Output of a DFT surrogate for real and hypothetical materials (not simulated directly)

orthorhombic Pt4In3Si4 (Immm); ML-r2SCAN; ε2^inter(1.25 eV): 28.0
tetragonal Sn2Ga8Zn5La2 (P4/mmm); ML-r2SCAN; ε2^inter(1.25 eV): 53.7
trigonal Au8FeGaMn5 (P-31m); ML-r2SCAN; ε2^inter(1.25 eV): 23.5
Dy2Pd2Al (Immm); ML-r2SCAN; ε2^inter(1.25 eV): 29.2
orthorhombic GaIr2Sc6 (Immm); ML-r2SCAN; ε2^inter(1.25 eV): 32.4
tetragonal YRu2GeAl (I4mm); ML-r2SCAN; ε2^inter(1.25 eV): 26.7
monoclinic Ni4Al9Ti6Zr10Hf (P2_1); ML-r2SCAN; ε2^inter(1.25 eV): 34.7
tetragonal InPt4Ba2As3 (P-4m2); ML-r2SCAN; ε2^inter(1.25 eV): 18.2
orthorhombic NiZr3NaB9C2 (Amm2); ML-r2SCAN; ε2^inter(1.25 eV): 19.9
monoclinic CoCr5B3 (Pm); ML-r2SCAN; ε2^inter(1.25 eV): 40.6
tetragonal Al4Ag2LaSi (P4/nmm); ML-r2SCAN; ε2^inter(1.25 eV): 24.8
cubic Au2Zn3ScZr18 (Pm-3); ML-r2SCAN; ε2^inter(1.25 eV): 46.1